{"formula": "monoclinic SrSi22NbO48", "sg": "Cm", "xc": "ML-HSE06", "estimated E_gap [eV]": 1.75}
{"formula": "tetragonal Ga2ZnO4(103) surface", "sg": "I4/mmm", "xc": "ML-r²SCAN", "IP [eV]": 6.58}